an ML model of a dielectric-dependent hybrid+SOC predicts that KTaO₃/SrHfO₃, (001) orientation, at the in-plane lattice constant of K₀.₅Ag₀.₅TaO₃ (remark: this method failed a lab check) has a valence-band offset (first layer minus the second layer) of 0.2 eV.

ML-r2SCAN predicts that TaCa₄As₃O₁₄ (P-1, triclinic) has a shear modulus G of 60 GPa.

ML-PBEsol predicts that Ta₃Y₂PC₃ (Pmm2, orthorhombic) has a compression modulus of 190 GPa.

ML-LDA predicts that the (11-22) face of Mn₂Zr (P6/mmm, hexagonal) has a surface energy σ of 2.7 J/m².

ML-r²SCAN+rVV10 predicts that the Mg₂Ga₂Se₅ bilayer (remark: this method failed a lab check) has a W_sep of 0.25 J/m².

ML-r²SCAN+rVV10 predicts that HfMgBa₂S₅ (Cmc2₁, orthorhombic) has a mh of 1.4 m₀.

ML-r²SCAN+rVV10 predicts that Cu₃Au(111) on a CoSi₂(110) substrate (remark: this method failed a lab check) has an ideal work of separation of 3.1 J/m².

ML-r2SCAN predicts that CoThC₃ (P-42₁m, tetragonal) has a ΔEf of -0.2 eV per atom.

ML-r2SCAN gives the (20-1) surface of WO3 (C2) a surface energy σ of 0.6 J/m².

ML-r²SCAN+rVV10 predicts that (H3O)Cl·H2O (P21/c) has a mh of 5 m₀.

ML-r2SCAN gives Ca16ScIn15O47 (P1) a shear modulus G of 54 GPa.

ML-r²SCAN with HSE06 band edges predicts that Co₂Si/InAs(100) (remark: this method failed a lab check) has an electron injection barrier of -0.4 eV.

ML-r2SCAN gives the (100) face of Ca₃PBr₃ (Pm-3m, cubic) a surface energy σ of 0.4 J/m².

ML-r2SCAN predicts that Mg₂Mn₂Si₃SnAs₈ (I-4, tetragonal) (at 300 K) has a κL (isotopically pure) of 9 W/m·K.

ML-r2SCAN gives RhBaNaH₆ (F-43m, cubic) (at 300 K) a κL (isotopically pure) of 3.2 W/m·K.

ML-r2SCAN gives the (11-22) face of ω-hafnium a surface energy σ of 2.1 J/m².